These notes report only estimates from a machine-learned model of what the named methods would give, not calculations or measurements. Some random noise has been added.

Density functional theory with ML-predicted HSE06 puts the interstitial trapping energy for interstitial Cu held at the NV cluster in silicon (remark: all defects neutral) at 4.0 eV.
Result for substitutional N on the Si site at an interface site in the Cr3Si/Si(110) stack (remark: an idealized interface), ML-predicted r2SCAN level, interfacial segregation energy: -2.6 eV.
ML-predicted r2SCAN | an interface between La3Se4 and Ge(001) containing the Sb-on-Ge substitution (remark: an idealized interface) | interface segregation energy (referenced to the dopant inside the semiconductor, negative if the best interface site attracts it) | about -1.0 eV
With exchange and correlation described by ML-predicted r2SCAN, the interfacial dopant segregation energy for interstitial Hf at the interface of RhO2 on SiGe(001) (remark: an idealized interface) is -3.7 eV.
For Cu(111)/Fe2P-type Pd2Si(10-11) with an amount of Al equivalent to 0.53 ML between film and substrate (remark: not checked against measurements), we find the ML-predicted r2SCAN work of separation after relaxation to be 2.6 J/m².
With ML-predicted HSE06, the pair binding energy (energy of the isolated neutral defects minus that of the neutral pair) for an extra Hf atom between lattice sites adjacent to an interstitial Hf atom in anatase TiO2 is about 0.0 eV.
